Approximate values from a learned model for possibly hypothetical materials.

When Cs3KCr6Ir2O14 (I41/a) is calculated with ML-r2SCAN+U, the conduction-band effective mass is 13 m_e. We ran ML-r²SCAN on CaCe3N4 (#194) and found that its B0 is 130 GPa. We ran ML-r2SCAN+rVV10 with HSE06 band edges on cubic TiRu (111) on top of monoclinic Pb2O3 (10-1) (remark: this method failed a lab check) and found that its Ec − EF at the interface is 0.2 eV. When ScAu in contact with GaP (100) is calculated with ML-r²SCAN, the interfacial energy σ is -0.1 J/m^2. We ran ML-r2SCAN+U on NiMnO(BO3) (#7) and found that its mh is 4 m_e. We ran ML-r²SCAN on CsY2BiO6 (#148) and found that its electronic dielectric constant is 3.4. We ran ML-r2SCAN+U+rVV10 on vistepite (Mn4SnH2Si4B2O18) and found that its estimated band-gap energy is 3.4 eV. When Ca2CuO2Br (P212121) (at 300 K) is calculated with ML-r²SCAN, the isotopically pure lattice thermal conductivity is 2.3 W/m-K. When F on S's site in BaLu2Hf4S12 (Cmcm) is calculated with ML-DD-RSH-CAM (remark: further charges may be stable), the E(0/+1) - E_VBM is 2.6 eV. When CaLaAlTiO6 (#216) is calculated with ML-HSE, the ε(0) is 45. We ran ML-r2SCAN+rVV10 on CsTlGa6Si3Te14 (#164) and found that its conduction-band effective mass is 0.4 m_e. When TiGa3 on In2AsP(110) is calculated with ML-r²SCAN, the interfacial energy σ is 1.0 J/m^2. When ordered ZnSe0.8S0.2 (#156) is calculated with ML-r2SCAN+rVV10, the B0 is 69 GPa. We ran ML-r²SCAN on Ga2Zr2O7 (#12) and found that its rigidity modulus is 44 GPa. We ran ML-r2SCAN+rVV10 with HSE06 band edges on trigonal Ni2In3 (10-10) on top of tetragonal ZnSnAs2 (110) (remark: this method failed a lab check) and found that its Ec − EF at the interface is 0.2 eV. When tetragonal MnO2 (100) with a trigonal CaCd2P2 (10-11) overlayer is calculated with ML-r2SCAN+rVV10 with HSE06 band edges, the ΔEv (CaCd2P2 relative to MnO2) is 1.4 eV. When Pd(111) on Mg-ended KMgF3(001) (cubic perovskite structure) is calculated with ML-r2SCAN+rVV10 with HSE06 band edges, the Ec − EF at the interface is 5.3 eV. When SiO2–ZnO–ZrO2 glass (46 mol% SiO2, 40 mol% ZnO, 14 mol% ZrO2) is calculated with ML-r2SCAN+rVV10 (remark: a learned potential made the glass), the ρ is 3.8 g/cm^3. When the (001) surface of MnRh4Ga5 (P4/mmm) is calculated with ML-r²SCAN, the r2SCAN-calculated nitrogen adsorption energy ΔE_N is -0.1 eV. When Ag3WO3F3 (#146) is calculated with ML-HSE, the electronic dielectric constant is 3.6. We ran ML-r²SCAN on a dilute Sn dopant in alpha-tantalum metal and found that its E_sol relative to the pure solute element is -0.4 eV. We ran ML-r²SCAN on Hf3Nb3Ga2C (#189) and found that its estimated band-gap energy is 0.0 eV. We ran ML-r2SCAN+rVV10 on hexagonal La10Si8O3 (10-10)/hexagonal Nb3Se4 (11-20) (remark: this method failed a lab check) and found that its work of separation is 1.5 J/m^2. We ran ML-r2SCAN with HSE06 band edges on Pt3Ga on BP(001) (remark: this method failed a lab check) and found that its Ec − EF at the interface is 1.3 eV. We ran ML-r²SCAN on Ti2N in contact with GaN (10-10) and found that its interfacial energy σ is 0.1 J/m^2. When Bi3Au (P63cm) is calculated with ML-r²SCAN, the bare plasma frequency ωpl is 4.8 eV. We ran ML-r2SCAN+rVV10 on the Ir (110)/monolayer GaS junction and found that its Wad (unrelaxed) is 1.4 J/m^2. We ran ML-r²SCAN on the (011) surface of PbWO3(SeO3) (P-1) and found that its IP is 6.8 eV. When GdSeBr (Pmmn) is calculated with ML-r2SCAN+rVV10, the ΔHf is -2.1 eV/atom. When Li2Ti2Mg3N6 (R-3m) is calculated with ML-r²SCAN, the rigidity modulus is 93 GPa. When Ti3Cu4 in contact with SiGe (110) is calculated with ML-r2SCAN with HSE06 band edges (remark: this method failed a lab check), the Ec − EF at the interface is 0.6 eV. When Ba solute in Ru at 400 K is calculated with ML-r²SCAN, the Gibbs free energy of grain boundary segregation is -1.9 eV.